Learned estimates of DFT results for real and hypothetical materials.

Compound; Space group; System; Functional; E_vac − E_VBM [eV]
FeAs4; No. 14; (100) facet; ML-DFT-r2SCAN; 4.93
Zn3O(TeO4)2; No. 11; (10-2) facet; ML-r2SCAN+rVV10; 7.29